# Machine-learning estimates for materials that may not exist (not first-principles results)

ML-DFT (r2SCAN) gives amorphous cobalt-chromium-boron (71 at.% Co, 7 at.% Cr and 22 at.% B) (remark: a learned potential made the glass) a ΔE_f of 0.05 eV/atom.

ML-DFT (r2SCAN) gives Y21HfSi28Pd14Pt16 in Cmcm an enthalpy of formation of -1.15 eV/atom.

ML-DFT (r2SCAN) gives the Pd_La + La_Pd antisite pair in La15SiPd7Pt17 in P4_2mc (charge: 0) an antisite pair formation energy (nearby sites) of 2.46 eV.

ML-r2SCAN+rVV10 with HSE06 band edges predicts that monolayer HfS2 on Pb(111) (remark: this method failed a lab check) has a φ_Bn of 0.25 eV.

an ML model of a learned potential gives amorphous Si42S58 a mass density (ρ) of 1.79 g/cm^3.

ML-r2SCAN+rVV10 predicts that amorphous Hf24.6Y14.4B2.1O28.9N30 (remark: a learned potential made the glass) has a modulus of elasticity of 135 GPa.

ML-r2SCAN+rVV10 gives amorphous Si21.6Al10.1Ba9.7B2.6O24.1N31.9 (remark: a learned potential made the glass) a ΔE_f of -1.99 eV/atom.

ML-r2SCAN+rVV10 on a learned potential's paths predicts that Zn migration by the vacancy mechanism in Tm2ZnS4 in Pnma (charge: 2, path: the easiest) has a migration energy ΔE_m of 1.11 eV.

ML-DFT (r2SCAN) predicts that a (0 2 1)-oriented surface of ScPt2Sn in Cmcm has a work function of 4.02 eV.

ML-r2SCAN+rVV10 gives bilayer AlTe (remark: this method failed a lab check) an interlayer separation energy of 0.215 J/m².

ML-DFT (r2SCAN) gives a neutral Ge monovacancy in Ba2Y6Ag3Ge2C2 in P-62m (Ge-rich) a formation energy E_f of 2.80 eV.

ML-hybrid DFT (HSE06) predicts that KSrBe2(BO3)2F in P6_3/m has a high-frequency dielectric constant of 2.49.

ML-DFT (r2SCAN) predicts that Sr2ZrPoO6 in Fm-3m has a shear modulus G of 67 GPa.

ML-r2SCAN+rVV10 with HSE06 band edges gives a cubic CuAu3(100)/rhombohedral LiNbO3(11-20) stack (remark: this method failed a lab check) a φ_Bn of 0.87 eV.

ML-r2SCAN+U gives YMnFeO6 in R3 an electron effective mass m* of 4.9 m_e.

ML-r2SCAN with HSE06's shift gives amorphous Ge25.3Si8O66.7 (remark: a learned potential made the glass; this method failed a lab check) an estimated E_g (Tauc) of 5.21 eV.